Surrogate-model predictions

Im-3m Nb(110) on F-43m InAs(100) by surrogate r²SCAN+rVV10 (remark: this method failed a lab check: work of separation) → ideal work of separation (W_sep) 2.78 J/m2
I4/mcm Cr5B3(001) on Im-3m Mo(110) by surrogate r²SCAN+rVV10 → ideal work of separation (W_sep) 6.22 J/m2